Properties predicted by machine learning (not first-principles results).

With ML-DFT (r2SCAN), we obtain for Li₂HPO₃ [Pnma, #62] a ΔE(VB1–VB2) of 0.001 eV. Calculations on ordered Sn₀.₅Ge₀.₅O [Pnma, #62] with ML-r²SCAN+rVV10 yield a ΔE(VB1–VB2) of 0.137 eV. Calculations on CsNa2HgCl5 [Immm] with ML-r²SCAN+rVV10 yield a ΔE(VB1–VB2) of 0.135 eV. With ML-r²SCAN+rVV10, we obtain for Si₁₀H₁₂O₃ [P2₁, #4] a ΔE(VB1–VB2) of 0.003 eV. Calculations on HfInCuS₄ [Imma, #74] with ML-DFT (r2SCAN) yield a ΔE(VB1–VB2) of 0.004 eV. Calculations on C8H16HgN6O2 [C2/c] with ML-r²SCAN+rVV10 yield a ΔE(VB1–VB2) of 0.003 eV. Calculations on Li4Ca3Ag2Cl12 [Cc] with ML-DFT (r2SCAN) yield a ΔE(VB1–VB2) of 0.002 eV. With ML-DFT (r2SCAN), we obtain for Rb₃AcAl₂O₆ [Immm, #71] a ΔE(VB1–VB2) of 0.069 eV. Calculations on Na15Ag5H12F8 [P21] with ML-DFT (r2SCAN) yield a ΔE(VB1–VB2) of 0.007 eV. With ML-DFT (r2SCAN), we obtain for ferroelectric RbH₂AsO₄ a ΔE(VB1–VB2) of 0.004 eV. With ML-r²SCAN+rVV10, we obtain for Al₈Rb₃As₄At₃O₁₈ [P1̄, #2] a ΔE(VB1–VB2) of 0.169 eV. With ML-r²SCAN+rVV10, we obtain for K2Cu4Sc4S9 [C2/m] a ΔE(VB1–VB2) of 0.095 eV.